{"formula": "Ca5LaGa6", "sg": "Cmmm", "xc": "ML-DFT (r2SCAN)", "energy of formation [eV per atom]": -0.48}
{"formula": "amorphous Si0.82Y0.18O0.995N0.61", "xc": "an ML model of a learned potential", "density [g/cm³]": 3.15}
{"formula": "Li2SnS2", "sg": "P-3m1", "case": "F on S's site, in the growth that favours it most", "xc": "ML-r2SCAN+rVV10 with HSE06 band edges", "remark": "further charges may be stable", "formation energy with Fermi level in mid gap [eV]": 1.19}
{"formula": "KNb0.75Sb0.25O3/KTa0.5Sb0.5O3 on BaSnO3(001)", "xc": "an ML model of a dielectric-dependent hybrid+SOC", "remark": "this method failed a lab check", "electron barrier from the first layer into the second [eV]": 1.13}
{"formula": "MgZn3Cu16O20", "sg": "P21", "xc": "ML-DFT (r2SCAN)", "estimated band gap [eV]": 0.62}
{"formula": "amorphous Si0.66Ti0.34O1.405N0.396", "xc": "ML-DFT (r2SCAN)", "remark": "a learned potential made the glass", "static dielectric constant": 8.9}
{"formula": "Ba2Hg4Nb3O10(100) slab", "sg": "Cmmm", "xc": "ML-r2SCAN+rVV10", "work function [eV]": 3.89}
{"formula": "CaOsSi2(11-20) slab", "sg": "P-3m1", "xc": "ML-DFT (r2SCAN)", "surface energy [J/m²]": 1.30}
{"formula": "PbMgMnCl6", "sg": "P-31c", "xc": "ML-r2SCAN+U+rVV10", "mean electron mass [electron masses]": 1.50}
{"formula": "Sr4SeO3", "sg": "P4/mmm", "xc": "ML-r2SCAN+rVV10", "remark": "without LO-TO splitting", "top optical phonon [cm⁻¹]": 405}
{"formula": "Zn3RhIn2Al3", "sg": "P-62m", "xc": "ML-DFT (r2SCAN)", "plasma frequency [eV]": 5.84}
{"formula": "A15 Mo", "case": "dilute limit of Si doping", "xc": "ML-DFT (r2SCAN)", "heat of solution from its element [eV]": -0.81}